A fitted model's guesses for possibly hypothetical materials:

According to ML-r2SCAN, Ba3 Cu1 Ni1 O9 Pa1 in P3m1, No. 156 has a shear modulus of 53 GPa.

According to ML-r2SCAN, SrCu10Ge2 in Fmmm has a plasma frequency of 4.71 eV.

According to ML-r2SCAN+rVV10, amorphous Si64Al36 oxynitride with 62% N (remark: a learned potential made the glass) has a Young's modulus of 196 GPa.

At the ML-r2SCAN level, Co3 Ni2 Pd2 in C2/m, No. 12 shows an estimated band gap of 0.00 eV.

At the ML-r2SCAN level, Nd3O3(PO4) in C2/m shows a hole mass of 4.1 m_e.

According to ML-r2SCAN, the (102) surface of V4Nb2W3 in I4/mmm has a surface energy of 3.00 J/m2.

At the ML-PBEsol level, As1 La3 Te2 in P$\bar{3}$m1, No. 164 shows a phonon-limited resistivity at 300 K of 23.8 μΩ cm.

At the ML-r2SCAN level, V$_{2}$B$_{3}$ on AlGaSb$_{2}$(110) shows an interface energy of 1.54 J/m².

At the ML model of the study of adsorption in HSE06+D4 (starting from r2SCAN's structures) level, the (0001) facet of H1 Sc3 in P$\bar{3}$m1, No. 164 shows an adsorption energy of H by HSE06+D4 of -1.24 eV.

At the ML-r2SCAN level, V$_{O}^{0}$ in Lu3 O7 Ta1 in P$\bar{1}$, No. 2 (μ_O at the O-rich limit) shows a defect formation energy of 6.43 eV.

At the ML-r2SCAN level, PdTi on amorphous Al2O3 (remark: a learned potential made the glass; this method failed a lab check) shows an effective work function of 4.01 eV.

At the ML-r2SCAN+rVV10 level, Na1 Pr1 S2 in P4/mmm, No. 123 shows a hole mass of 0.89 m_e.